Rough figures, taken from calculations and perturbed at random.

Approximate r2SCAN predicts the energy relative to the main interface site (in place of Ge, in the sixth atomic layer of Si0.25Ge0.75) for B in place of Ge or Si at the interface of Ge on Si0.25Ge0.75(001) (1.59×10¹⁴ per cm²) (remark: the alloy is an ordered stand-in) to be about 0.09 eV.
Question: For Cu_i at the In0.25Ga0.75N/GaN(0001) heterointerface (2.85·10¹⁴ at./cm²), what is the energy relative to the main interface site (as an interstitial, in the interior of In0.25Ga0.75N) in approximate HSE06? Answer: -0.03 eV.
According to approximate r2SCAN, the energy relative to the main interface site (in place of Si, in the fifth atomic layer of Si) for substitutional P on Ge or Si sites at the Si0.5Ge0.5/Si(110) interface (1.19·10¹⁴ at./cm²) (remark: the alloy is an ordered stand-in) equals -0.02 eV.
In this work, the energy relative to the main interface site (in place of N, in the interior of GaN) for S_N at the In0.25Ga0.75N/GaN(0001) interface (2.85·10¹⁴ at./cm²) at the approximate HSE06 level is about 0.53 eV.
In approximate HSE06, the energy relative to the main interface site (in place of Si, in the interior of Si0.75Ge0.25) associated with the Si-on-Si0.75Ge0.25(001) heterojunction with Mg incorporated on an interfacial Ge or Si lattice site (1.66·10¹⁴ at./cm²) (remark: the alloy is an ordered stand-in) is 0.06 eV.
This section concerns a substitutional Se impurity (Ge or Si site) at the Ge-on-Si(111) interface (1.95·10¹⁴ at./cm²), whose energy relative to the main interface site (in place of Ge, in the interior of Ge) in approximate r2SCAN is 0.2 eV.
